# Machine-learning estimates for materials that may not exist

| compound | space group | functional | unscreened intraband plasma energy [eV] |
|---|---|---|---|
| Fe2ZnN | R3m | ML-r²SCAN | 3.04 |
| Y$_6$AgAu$_5$ | Cmmm, #65 | ML-r²SCAN | 4.61 |
| CuInAg$_2$ | Cmcm, #63 | ML-r²SCAN | 7.67 |
| CaPt$_2$O$_6$ | P-31m, #162 | ML-r²SCAN+U | 1.26 |
| ZrGaCoIr2W | P4mm | ML-r²SCAN | 3.96 |
| SrHgAl | Imm2 | ML-r²SCAN | 3.37 |
| Nb$_4$W$_3$Mn | P4/mmm, #123 | ML-r²SCAN | 5.77 |
| LaRuAl$_{11}$ | C2/m, #12 | ML-r²SCAN | 4.91 |